ML-r²SCAN gives C14H20O8 (C2) a mean κ_lat at 300 K with no phonon–isotope scattering (r2SCAN phonon BTE) of 1.61 W m-1 K-1. ML-r2SCAN+U gives HfY3Na17O15 (Cc) (temperature: 300 K) a κL (isotopically pure) of 2.55 W m-1 K-1. ML-r2SCAN+rVV10 gives In2BaTe3S (P1) (temperature: 300 K) a κL (isotopically pure) of 0.86 W m-1 K-1. ML-r²SCAN predicts that Cu17Cd3O20 (Pm) has a mean κ_lat at 300 K with no phonon–isotope scattering (r2SCAN phonon BTE) of 5.6 W m-1 K-1. ML-r²SCAN predicts that MnCaSi5SeS7 (I222) (temperature: 300 K) has a κL (isotopically pure) of 0.89 W m-1 K-1. ML-r²SCAN predicts that Pb3Mg5AcC2N11 (R-3m) (temperature: 300) has a mean κ_lat at 300 K with no phonon–isotope scattering (r2SCAN phonon BTE) of 3.8 W m-1 K-1. ML-r²SCAN predicts that YScB2O6 (C2) (temperature: 300) has a mean κ_lat at 300 K with no phonon–isotope scattering (r2SCAN phonon BTE) of 4.8 W m-1 K-1. ML-r²SCAN gives Pt4Ti2ZrSb4 (I-42m) (temperature: 300) a mean κ_lat at 300 K with no phonon–isotope scattering (r2SCAN phonon BTE) of 10.3 W m-1 K-1. ML-r2SCAN+rVV10 predicts that Sr2CaUS6 (P21/c) (at 300 K) has a κL (isotopically pure) of 1.63 W m-1 K-1. ML-r2SCAN+U gives CuCo2P2O8 (P-1) (temperature: 300 K) a κL (isotopically pure) of 9.3 W m-1 K-1. ML-r²SCAN predicts that Ga33SiBiAs9P23 (C2/c) (temperature: 300) has a mean κ_lat at 300 K with no phonon–isotope scattering (r2SCAN phonon BTE) of 16.0 W m-1 K-1. ML-r²SCAN predicts that Cd2GeS4 (I-42m) (temperature: 300 K) has a κL (isotopically pure) of 4.2 W m-1 K-1. ML-r²SCAN predicts that CeHf2N4 (R-3m) (temperature: 300) has a mean κ_lat at 300 K with no phonon–isotope scattering (r2SCAN phonon BTE) of 6.9 W m-1 K-1. ML-r²SCAN gives Al4Ge3SiSe4 (P2_1) a mean κ_lat at 300 K with no phonon–isotope scattering (r2SCAN phonon BTE) of 15.0 W m-1 K-1. ML-r2SCAN+rVV10 gives AlTlSe2 (P-4m2) (temperature: 300) a mean κ_lat at 300 K with no phonon–isotope scattering (r2SCAN phonon BTE) of 1.10 W m-1 K-1. ML-r²SCAN gives FeOS3 (P2_1/m) (temperature: 300 K) a κL (isotopically pure) of 2.57 W m-1 K-1. ML-r2SCAN+rVV10 gives Eu2LaBiO6 (P21/c) a mean κ_lat at 300 K with no phonon–isotope scattering (r2SCAN phonon BTE) of 2.16 W m-1 K-1. ML-r²SCAN gives LuCa2SbO6 (Cmmm) (temperature: 300 K) a κL (isotopically pure) of 5.6 W m-1 K-1. ML-r²SCAN gives Hg2ZnS3 (Imm2) (temperature: 300) a mean κ_lat at 300 K with no phonon–isotope scattering (r2SCAN phonon BTE) of 0.96 W m-1 K-1. ML-r²SCAN gives KNaCo2Ge4O12 (P-1) (temperature: 300) a mean κ_lat at 300 K with no phonon–isotope scattering (r2SCAN phonon BTE) of 4.7 W m-1 K-1. ML-r²SCAN gives AlDy3S6 (Cmc2_1) (temperature: 300 K) a κL (isotopically pure) of 3.4 W m-1 K-1. ML-r²SCAN predicts that SnCaBa (Pnma) (temperature: 300 K) has a κL (isotopically pure) of 1.70 W m-1 K-1. ML-r²SCAN gives Ac3AlN4 (P-43m) (temperature: 300) a mean κ_lat at 300 K with no phonon–isotope scattering (r2SCAN phonon BTE) of 5.2 W m-1 K-1. ML-r2SCAN+rVV10 predicts that Cu2MnHfS4 (C2/c) (temperature: 300) has a mean κ_lat at 300 K with no phonon–isotope scattering (r2SCAN phonon BTE) of 1.48 W m-1 K-1. ML-r²SCAN predicts that La2O2Se (Fd-3m) (temperature: 300) has a mean κ_lat at 300 K with no phonon–isotope scattering (r2SCAN phonon BTE) of 9.9 W m-1 K-1. ML-r2SCAN+rVV10 gives Cs2Te3S4 (Fmmm) (temperature: 300 K) a κL (isotopically pure) of 0.53 W m-1 K-1. ML-r2SCAN+U gives Tb2CoSe2O14Te2 (P-1) (temperature: 300 K) a κL (isotopically pure) of 1.66 W m-1 K-1. ML-r²SCAN gives Ca3Ti2O7 (Pbcn) (at 300 K) a κL (isotopically pure) of 3.06 W m-1 K-1. ML-r²SCAN gives AlBaOF3 (P2_1/c) (temperature: 300 K) a κL (isotopically pure) of 2.42 W m-1 K-1. ML-r2SCAN+rVV10 gives Np3YTl4S8 (R-3m) (temperature: 300 K) a κL (isotopically pure) of 1.20 W m-1 K-1. ML-r2SCAN+U gives Cd5Fe15Si6Ni4O45 (P1) (temperature: 300 K) a κL (isotopically pure) of 3.02 W m-1 K-1. ML-r2SCAN+rVV10 gives Sc2YNd3Sr3Te12 (P2/m) (temperature: 300 K) a κL (isotopically pure) of 1.90 W m-1 K-1.